Machine-learning estimates, not calculations

estimated HSE06 gives Nb at a Hf site next to Re on the Hf site in baddeleyite-type HfO2 a defect-pair binding energy for Nb_Hf(-1) + Re_Hf(-1) → Nb_Hf–Re_Hf(-2) of 0.06 eV.
ML-predicted HSE06 predicts that the Ge_C-P_C complex in 4H-SiC has an energy lowering upon pairing, Ge_C(+1) + P_C(+1) → Ge_C–P_C(+2) of -0.32 eV.
ML-predicted HSE06 predicts that a single Ni interstitial and the Ca_Zr substitutional defect side by side in monoclinic ZrO2 (P21/c) has a pair binding energy (Ca_Zr(0) + Ni_i(+2) → Ca_Zr–Ni_i(+2)) of 0.71 eV.
ML-estimated HSE06 predicts that Ga on Al's site next to Mo on Al's site in wurtzite AlN (P63mc) (remark: shallow levels aren't counted) has a transition level for +2/+1 relative to the VBM of 1.93 eV.